Formula, Method, n-type barrier height [eV]
Pt(001) on Li2SiO3(100) (lithium metasilicate structure), ML-r2SCAN+rVV10 with HSE06 band edges, 3.98
RuAl (110) bonded to rock salt-structured NaF (110), ML-r2SCAN+rVV10 with HSE06 band edges, 3.03
Ba (110) bonded to fluorite-structured SrF₂ (110), ML-r2SCAN+rVV10 with HSE06 band edges, 1.33
Sc(0001) on KMgF3(110) (cubic perovskite structure), ML-r2SCAN+rVV10 with HSE06 band edges, 2.26
Pd (111) bonded to wolframite-structured InTaO₄ (010), ML-r2SCAN+rVV10 with HSE06 band edges, 2.38
Cr(110) on MgAl2O4(001) (spinel structure), ML-r2SCAN+rVV10 with HSE06 band edges, 2.68
CuPd(110) on KCl(001) (rock salt structure), ML-r2SCAN+rVV10 with HSE06 band edges, 2.90
Mg (0001) bonded to Hf-terminated orthorhombic perovskite-structured SrHfO₃ (010), ML-r2SCAN+rVV10 with HSE06 band edges, 1.42
Rh(111) on LaScO3(001) (orthorhombic perovskite structure), ML-r2SCAN+rVV10 with HSE06 band edges, 2.79
Ni(001) on Si-ended La2SiO5(010) (X1 oxyorthosilicate structure), ML-r2SCAN+rVV10 with HSE06 band edges, 2.30
CoAl (110) bonded to fluorite-structured SrF₂ (111), ML-r2SCAN+rVV10 with HSE06 band edges, 3.18
K (110) bonded to cubic perovskite-structured KMgF₃ (110), ML-r2SCAN+rVV10 with HSE06 band edges, 1.70
Co(0001) on LiGaO2(100) (β-NaFeO2 structure), ML-r2SCAN+rVV10 with HSE06 band edges, 1.72
Os (0001) bonded to K-terminated cubic perovskite-structured KMgF₃ (001), ML-r2SCAN+rVV10 with HSE06 band edges, 6.05
K (110) bonded to rock salt-structured KBr (110), ML-r2SCAN+rVV10 with HSE06 band edges, 0.64
Pb (001) bonded to orthorhombic perovskite-structured YAlO₃ (001), ML-r2SCAN+rVV10 with HSE06 band edges, 3.47
RuAl(110) on ZrO2-ended BaZrO3(001) (cubic perovskite structure), ML-r2SCAN+rVV10 with HSE06 band edges, 1.72
Al (001) bonded to Ti-terminated tetragonal perovskite-structured PbTiO₃ (100), ML-r2SCAN+rVV10 with HSE06 band edges, 0.39
La(001) on CaF2(110) (fluorite structure), ML-r2SCAN+rVV10 with HSE06 band edges, 2.15
CoAl (110) bonded to andalusite-structured Al₂SiO₅ (101), ML-r2SCAN+rVV10 with HSE06 band edges, 2.82
Sb (0001) bonded to rock salt-structured SrO (110), ML-r2SCAN+rVV10 with HSE06 band edges, 1.74
In(101) on C(001) (diamond structure), ML-r2SCAN+rVV10 with HSE06 band edges, 4.39
In(101) on SnO2(101) (rutile structure), ML-r2SCAN+rVV10 with HSE06 band edges, -0.29
Ag (111) bonded to GeO₂ (110) (rutile type), ML-r2SCAN+rVV10 with HSE06 band edges, 0.35
Ru (0001) bonded to cubic perovskite-structured KMgF₃ (110), ML-r2SCAN+rVV10 with HSE06 band edges, 3.57
Bi (0001) bonded to rock salt-structured KCl (110), ML-r2SCAN+rVV10 with HSE06 band edges, 3.19
Ag (111) bonded to andalusite-structured Al₂SiO₅ (101), ML-r2SCAN+rVV10 with HSE06 band edges, 2.77
Bi(0001) on K-ended KMgF3(001) (cubic perovskite structure), ML-r2SCAN+rVV10 with HSE06 band edges, 5.53
CuPd(110) on Li3PO4(010) (lithiophosphate structure), ML-r2SCAN+rVV10 with HSE06 band edges, 4.63
Sn(100) on Ga2O3(100) (β-gallia structure), ML-r2SCAN+rVV10 with HSE06 band edges, 0.50
RuAl (110) bonded to BaO-terminated cubic perovskite-structured BaTiO₃ (001), ML-r2SCAN+rVV10 with HSE06 band edges, 1.07
Pd (111) bonded to berlinite-structured AlPO₄ (101̄2), ML-r2SCAN+rVV10 with HSE06 band edges, 3.44